# ML estimates for possibly hypothetical materials

With ML-DFT (r2SCAN), we obtain for amorphous Hf48Si46La6 oxynitride with 58% N (remark: a learned potential made the glass) a dielectric constant κ (static) of 16.2.

With ML-DFT (r2SCAN), we obtain for glassy (B2O3)0.427(Ga2O3)0.391(SrO)0.182 (remark: a learned potential made the glass) a dielectric constant κ (static) of 7.7.

With ML-DFT (r2SCAN), we obtain for glassy (Al2O3)0.282(ZnO)0.385(SnO2)0.333 (remark: a learned potential made the glass) a dielectric constant κ (static) of 11.6.

With ML-DFT (r2SCAN), we obtain for amorphous Ga oxynitride with 52% N (remark: a learned potential made the glass) a dielectric constant κ (static) of 12.5.

Calculations on glassy (In2O3)0.386(MgO)0.378(Ga2O3)0.189(ZnO)0.047 with ML-DFT (r2SCAN) (remark: a learned potential made the glass) yield a dielectric constant κ (static) of 13.7.

With ML-DFT (r2SCAN), we obtain for amorphous Al38Si32Ca30 oxynitride with 50% N (remark: a learned potential made the glass) a dielectric constant κ (static) of 10.6.

With ML-DFT (r2SCAN), we obtain for glassy Si38C31H31 (1.916 g/cc) (remark: a learned potential made the glass) a dielectric constant κ (static) of 6.70.

Calculations on glassy Zn36C10N30H24 (at.%, 2.764 g/cc) with ML-DFT (r2SCAN) (remark: a learned potential made the glass) yield a dielectric constant κ (static) of 11.9.

With ML-DFT (r2SCAN), we obtain for glassy Si0.51Zr0.49O1.333N0.444 (remark: a learned potential made the glass) a dielectric constant κ (static) of 13.4.

Calculations on melt-quenched amorphous Ag54In21Ge25 (at.%) with ML-DFT (r2SCAN) (remark: a learned potential made the glass) yield a dielectric constant κ (static) of 22.2.

With ML-DFT (r2SCAN), we obtain for glassy (SiO2)0.815(Al2O3)0.087(TiO2)0.098 (remark: a learned potential made the glass) a dielectric constant κ (static) of 4.72.

Calculations on glassy (La2O3)0.562(PbO)0.25(TiO2)0.188 with ML-DFT (r2SCAN) (remark: a learned potential made the glass) yield a dielectric constant κ (static) of 25.0.

Calculations on amorphous Ti74Pb13Mo13 oxide with ML-DFT (r2SCAN) (remark: a learned potential made the glass) yield a dielectric constant κ (static) of 29.5.

Calculations on glassy (TeO2)0.65(ZnO)0.18(SiO2)0.17 with ML-DFT (r2SCAN) (remark: a learned potential made the glass) yield a dielectric constant κ (static) of 15.7.

With ML-DFT (r2SCAN), we obtain for glassy Y0.41Zr0.34B0.25O0.684N0.657 (remark: a learned potential made the glass) a dielectric constant κ (static) of 20.6.

Calculations on glassy (SiO2)0.68(ZrO2)0.32 with ML-DFT (r2SCAN) (remark: a learned potential made the glass) yield a dielectric constant κ (static) of 7.09.

With ML-DFT (r2SCAN), we obtain for glassy B12Te33S55 (at.%) (remark: a learned potential made the glass) a dielectric constant κ (static) of 15.7.

Calculations on glassy (CaO)0.522(MgO)0.207(HfO2)0.185(La2O3)0.087 with ML-DFT (r2SCAN) (remark: a learned potential made the glass) yield a dielectric constant κ (static) of 16.6.

With ML-DFT (r2SCAN), we obtain for glassy Ti11Si13C15H61 (at.%, 2.273 g/cc) (remark: a learned potential made the glass) a dielectric constant κ (static) of 11.0.

With ML-DFT (r2SCAN), we obtain for glassy (SrO)0.63(WO3)0.37 (remark: a learned potential made the glass) a dielectric constant κ (static) of 11.1.

With ML-DFT (r2SCAN), we obtain for glassy P4Se82S14 (at.%) (remark: a learned potential made the glass) a dielectric constant κ (static) of 7.7.

With ML-DFT (r2SCAN), we obtain for glassy Si0.77Al0.23O0.498N0.925 (remark: a learned potential made the glass) a dielectric constant κ (static) of 7.9.

Calculations on glassy (SiO2)0.779(Y2O3)0.163(SrO)0.058 with ML-DFT (r2SCAN) (remark: a learned potential made the glass) yield a dielectric constant κ (static) of 7.8.

Calculations on glassy Ge21Si9Te45Se25 (at.%) with ML-DFT (r2SCAN) (remark: a learned potential made the glass) yield a dielectric constant κ (static) of 15.1.